Crystal; Space group; Method; Estimated offset of the absorption onset above the band gap [eV]
Ba3Ga3WN23; P2/c; ML-r²SCAN shifted to the HSE06 gap; 0.093
Sr3AcSb2As; Immm; ML-r²SCAN+rVV10 shifted to the HSE06 gap; 0.417
Ba2MgBi2; Ibam; ML-r²SCAN+rVV10 shifted to the HSE06 gap; 0.163
Na2CeSc2O6; R-3m; ML-r²SCAN+U shifted to the HSE06 gap; 0.305
Rb4As2S5; Cm; ML-r²SCAN shifted to the HSE06 gap; 0.103
CsTl2CdCl5; Immm; ML-r²SCAN+rVV10 shifted to the HSE06 gap; 0.263
Li3LaCe2Te6; C2/m; ML-r²SCAN+rVV10 shifted to the HSE06 gap; 0.412
NaHgCl3; Pnma; ML-r²SCAN+rVV10 shifted to the HSE06 gap; 0.360
LiCaBF6; P-31c; ML-r²SCAN shifted to the HSE06 gap; 0.239
Tl3YCl6; Fm-3m; ML-r²SCAN shifted to the HSE06 gap; 0.201
PuVO3; P-1; ML-r²SCAN+U shifted to the HSE06 gap; 0.048
CaSn4Se6; P1; ML-r²SCAN shifted to the HSE06 gap+SOC; 0.216
CsVAs2O7; P21/c; ML-r²SCAN+U shifted to the HSE06 gap; 0.090
TlMnVBr6; C2; ML-r²SCAN+U+rVV10 shifted to the HSE06 gap; 0.119
Cs2MnF6; Immm; ML-r²SCAN+U shifted to the HSE06 gap; 0.438
Na12BeSn12Os3; P-4m2; ML-r²SCAN shifted to the HSE06 gap; 0.250
BaLaAuTe2Se; Cmcm; ML-r²SCAN+rVV10 shifted to the HSE06 gap; 0.496
KY2AgS4; P2/m; ML-r²SCAN shifted to the HSE06 gap; 0.755
Ba3As2; P-3m1; ML-r²SCAN+rVV10 shifted to the HSE06 gap; 0.373
Cs3Ba9Al3As10; Cmce; ML-r²SCAN+rVV10 shifted to the HSE06 gap; 0.188
Ge2Pb3Cl12F2; C2/m; ML-r²SCAN shifted to the HSE06 gap+SOC; 0.220
Ra2PuO2N2; I4/mmm; ML-r²SCAN shifted to the HSE06 gap; 0.122
K3Rb5Hf3As2S15; P-1; ML-r²SCAN+rVV10 shifted to the HSE06 gap; 0.122
MgCo2O4; Pnma; ML-r²SCAN shifted to the HSE06 gap; 0.152